Estimated by a model fitted to DFT

According to ML-hybrid DFT (HSE06), an Ag–As defect pair (Ag$_{Zn}$–As$_{O}$) in zinc oxide (ZnO) (remark: shallow levels aren't counted) has a (−/2−) charge transition level above the VBM of 2.51 eV.